Estimates, from a fitted model

Columns: ML-estimated band gap E_g [eV]; ML-estimated bulk modulus [GPa]; ML-estimated room-temperature thermal conductivity [W/(cm K)]
Al2SnS4 2.68 30.1 0.014
YGaZnO₄ 4.24 154 0.08
CrAg₂Se₄ 0.59 25.7 0.0065
Na₂SnTe₃ 1.08 18.0 0.0061
Ba2.82Cd0.18LaScS6 2.73 54 0.0079
Ne₀.₉₆Mo₀.₀₄ 14.53 1.92 0.041
Hf₀.₉₅Mg₀.₀₅O₂ 5.87 200 0.060
Pb₀.₅Sr₀.₅S 1.95 51 0.014
KAlS₂ (No. 15) 4.45 25.1 0.024
CuGa₀.₈₅Cr₀.₁₅O₂ 2.76 175 0.037
NaTi₂.₉₄Cr₀.₀₆S₆ 0.53 48.9 0.014
B₀.₃₆Ga₁.₆₄O₃ 5.07 161 0.046
In₀.₂Ga₀.₈Sb 0.54 54 0.08
CsSn₂Cl₁.₈₉Br₃.₁₁ 3.49 14.4 0.0040
GdIn₂N₃ 1.67 139 0.10
Rh₂Se₃ 0.53 119 0.040